Throughout this document, values are a machine-learned model's estimates of what the named functional would produce, not calculations or measurements. Some random noise has been added.

The complex binding energy for neutral defects (energy cost of separating the pair) that ML-predicted DFT-HSE06 assigns to a complex of lithium on the silicon site and interstitial niobium in zinc-blende Si0.5Ge0.5 (alloy in an ordered configuration) is 2.29 eV.
For the pair binding energy (positive means attraction) for neutral defects for the Te(O)–Ni(Si) pair in sinoite (Si2N2O), the ML-predicted DFT-HSE06 value is 2.4 eV.
Density functional theory with ML-predicted DFT-r2SCAN puts the work of separation after relaxation for the Nb(110)-on-scheelite-type LiYF4(101) interface carrying Zr at a coverage of 1 ML (remark: not checked against measurements) at 0.76 J/m^2.
For a system consisting of interstitial Li at the interface between W (bcc) and Si(001) (remark: an idealized interface), the ML-predicted DFT-r2SCAN interfacial dopant segregation energy is about -0.9 eV.
Method: ML-predicted DFT-HSE06; property: E$_{b}$ for neutral pair from neutral constituents (> 0 is attractive); structure: a Mn$_{\mathrm{i}}$-F$_{\mathrm{As}}$ pair in cubic boron arsenide (F-43m); value: about 2.4 eV.
For fluorite-type CoSi2(110) coated with Sb(0001), with 1.14 ML of H at the boundary (remark: not checked against measurements), ML-predicted DFT-r2SCAN gives the relaxed work of separation as 0.47 J/m^2.
The ML-predicted r2SCAN+rVV10 functional places the interfacial work of separation for the In(101)-on-Al-terminated 211 MAX-type V2AlC(0001) interface carrying a sheet density of 4.6e14 B atoms per cm² (remark: this method has passed no lab check, and failed one on pairs that react) at about 1.21 J/m^2.
The ML-predicted DFT-r2SCAN number for the relaxed separation work of rock salt-type TiC(001) coated with Tl(0001), with 10.7 atoms of Mn per square nanometre at the boundary (remark: not checked against measurements) is 1.7 J/m^2.
As for the Ti(0001)/bismite-type Bi2O3(-101) boundary decorated with 11.6 Ti atoms per square nanometre (remark: not checked against measurements), the work of adhesion (energy per area to part the interface into relaxed surfaces, leaving the impurity where the energy is lower) with ML-predicted DFT-r2SCAN comes out at 3.3 J/m^2.
The value we adopt for the ML-predicted r2SCAN+rVV10 relaxed separation work (lower of the values for leaving the impurity on the film or on the substrate) of Pd(001) in contact with C-terminated tungsten carbide-type WC(0001) across an interface containing 9.1 atoms of S per square nanometre (remark: this method has passed no lab check, and failed one on pairs that react) is 1.8 J/m^2.
ML-predicted r2SCAN+rVV10 puts the relaxed interfacial work of separation for Co(0001) in contact with spinel-type MgGa2O4(001) across an interface containing H at 4.3 atoms per nm² (remark: this method failed a lab check: a work of adhesion's change between two substrates) at 0.83 J/m^2.
Here the separation energy per unit area (after relaxation, impurity kept on the side that minimizes the energy) for Sn(100) deposited over 0.62 ML of B on FeB-type TiSi(001) (remark: not checked against measurements) is given by ML-predicted DFT-r2SCAN as 1.11 J/m^2.
Applied to Sc at an interstitial site at the boundary between Si(001) and a film of alpha-FeSi2 (tetragonal) (remark: an idealized interface), ML-predicted DFT-r2SCAN gives the segregation energy as -2.7 eV.
